Compound & Space group & Functional & Result \\
\hline
Mn₆Ni₉Pt₆₅ & P4/mmm & ML-r2SCAN & real part of the dielectric constant at a wavelength of 633 nm -15 \\
Sr₆Ta₅Ag₂IrN₄ & P4/mmm & ML-r2SCAN & root mean square (RMS) electron velocity on the Fermi surface 3.8 ×10⁵ m/s \\